Neural-network predictions for known or invented materials (not calculations).

ML-r2SCAN with HSE06 band edges run on O12Sc2Se4Sr (P-1, No. 2), hydrogen interstitial, in the growth that favours it most (remark: further charges may be stable) finished: energy of formation for net charge -1 with the electron chemical potential at the VBM = 4.75 eV
ML-r2SCAN run on Al2Pt3Ti3 (P63/mcm, No. 193) finished: cohesive energy of the solid = 5.81 eV/atom
ML-r2SCAN run on Ge8Mn2Na14Se25 (P21/m, No. 11) finished: cohesive energy of the solid = 3.26 eV/atom
ML-r2SCAN run on Rb2K3AtAs6 (C2/m) finished: predicted minimum direct band gap = 1.09 eV
ML-r2SCAN run on CaIr3Ti2 (P4/mmm, No. 123) finished: Fermi-level spin polarization = 14 %
ML-r2SCAN run on As3Ba8Se5 (R-3m, No. 166) finished: imaginary dielectric function ε2 (interband only) at 3 eV = 2.56
ML-r2SCAN run on TiPt4In (Cmcm) finished: −Re(ε)/Im(ε) at a wavelength of 633 nm = 0.00
ML-r2SCAN+rVV10 with HSE06 band edges run on film of tetragonal MoSi2(001) on cubic BeSe(100) (remark: this method failed a lab check) finished: hole injection barrier = 1.46 eV
ML-r2SCAN+rVV10 run on OPZr (Pmmn, No. 59) finished: bulk modulus −V(∂P/∂V) = 132 GPa
ML-r2SCAN run on In2MgP2Pt7 (I4/mmm, No. 139) finished: reflectance (λ = 550 nm) = 61.2 %
ML-r2SCAN+rVV10 run on CH8BLiSb2O (C2/c, No. 15) finished: lower limit of lattice thermal conductivity = 0.608 W/m·K
ML-r2SCAN run on F4KLiZn (P21/m, No. 11) finished: m*_DOS,h = 9.2 mₑ
ML-r2SCAN run on Al3Pd2Sr2 (C2/m, No. 12) finished: imaginary dielectric function ε2 (interband only) at 0.5 eV = 54
ML-r2SCAN+rVV10 run on rhombohedral Bi2Se3(0001) on a tetragonal ZnIn2Se4(001) substrate, coincidence cell 2 finished: dipole-induced potential shift at the interface = -0.38 eV
ML-HSE06 run on Zn2Ca3GeSi4N10 (Pmc21) finished: net magnetic moment μ = 0.000 μB/atom
ML-r2SCAN+rVV10 run on Ga8Li19N48 (P-3m1, No. 164) finished: N(EF) = 0.156 per eV per atom
ML-r2SCAN run on Ru2SrTiZn (P4/mmm, No. 123) finished: imaginary dielectric function ε2 (interband only) at 0.75 eV = 24.9
ML-r2SCAN+U shifted to the HSE06 gap run on Ca2CoCrO7 (Cm, No. 8) finished: direct absorption onset at α = 10 μm⁻¹ = 2.73 eV
ML-r2SCAN run on Ag15CrGe6Pd3Pt7 (Ima2, No. 46) finished: imaginary permittivity ε″ at 633 nm = 18.0
ML-r2SCAN shifted to the HSE06 gap run on Eu2HoTaO6 (P21/c) finished: real part of the refractive index for E ∥ c at 589 nm = 2.37
ML-r2SCAN run on AuYZn (P63/mmc, No. 194) finished: cohesive energy including spin-orbit coupling = 3.79 eV/atom
ML-r2SCAN+rVV10 run on cubic YPtSb(100) on an orthorhombic Zn2SnO4(001) [spinel (100)] substrate finished: dipole-induced potential shift at the interface = -0.12 eV
ML-r2SCAN+U run on BaLa2Mn3O9 (P-3c1, No. 165) finished: ωp,min = 2.29 eV
ML-r2SCAN+U run on CrEu2O7Sb (Imma, No. 74) finished: total magnon bandwidth W_mag = 15.7 meV
ML-r2SCAN run on GeNb2O5S (Cc) finished: electron DOS mass mde = 3.2 mₑ
ML-r2SCAN run on lanthanum arsenate (LaAsO4) (P3121, No. 152) finished: conduction-band effective mass parallel to the ab plane = 0.61 mₑ
ML-r2SCAN run on Ca10Mg3Si8 (P-62m, No. 189) finished: ρ0 × λ = 55.0 ×10⁻¹⁶ Ω m²
ML-r2SCAN run on Mn2Fe2O7 (Fd-3m) finished: hole–LO-phonon Fröhlich coupling αh = 1.60
ML-r2SCAN run on Ir5Se8 (C2/m, No. 12) finished: N(EF) = 0.259 per eV per atom
ML-r2SCAN run on NbNi9Ti2 (R-3m, No. 166) finished: average phonon frequency ⟨ω⟩ = 204 1/cm
ML-r2SCAN run on GeScTe3 (P21/m, No. 11) finished: minimum Drude plasma frequency over polarization directions = 1.50 eV
ML-r2SCAN run on Ag4MnSr2Zn3 (P-4m2, No. 115) finished: imaginary dielectric function ε2 (interband only) at 3 eV = 3.64